P-62m SrP(10-10) on F-43m LiAlGe(110) by ML-r2SCAN+rVV10 with HSE06 band edges → valence band step from the substrate to the film -0.78 eV
ruthenium disulfide (100)/magnesium tantalate (100) heterojunction by ML-r2SCAN+rVV10 with HSE06 band edges → valence band step from the substrate to the film 2.22 eV
P63mc BeO(0001)A on F-43m SiC(100) by ML-r2SCAN+rVV10 with HSE06 band edges → valence band step from the substrate to the film -3.72 eV
YCuO₂(101̄0)/Ag₂SiS₃(001) heterojunction by ML-r2SCAN+rVV10 with HSE06 band edges → valence band step from the substrate to the film -0.15 eV
RbLaSe₂(112̄0)/indium antimonide (110) heterojunction by ML-r2SCAN+rVV10 with HSE06 band edges → valence band step from the substrate to the film -1.60 eV
cubic cadmium sulfide (110)/Sr₂Sn(100) heterojunction by ML-r2SCAN+rVV10 with HSE06 band edges → valence band step from the substrate to the film -1.95 eV
Fd-3m ZnRh2O4(100) on C2/m Ga2O3(100) by ML-r2SCAN+rVV10 with HSE06 band edges → valence band step from the substrate to the film 1.06 eV
indium niobate (010)/gadolinium tantalate (001) heterojunction by ML-r2SCAN+rVV10 with HSE06 band edges (remark: 4f levels left out) → valence band step from the substrate to the film -0.14 eV
dysprosium oxide (110)/indium phosphate (010) heterojunction by ML-r2SCAN+rVV10 with HSE06 band edges (remark: 4f levels left out) → valence band step from the substrate to the film 1.20 eV
Ca₃SiO(110)/lead selenide (100) heterojunction, lattice match 2 by ML-r2SCAN+rVV10 with HSE06 band edges → valence band step from the substrate to the film 1.07 eV
cubic carbon(110)/gold(III) oxide (010) heterojunction by ML-r2SCAN+rVV10 with HSE06 band edges → valence band step from the substrate to the film -0.02 eV
silver iodide (100)/HgCdTe₂(001) [zincblende (100)] heterojunction by ML-r2SCAN+rVV10 with HSE06 band edges → valence band step from the substrate to the film -0.29 eV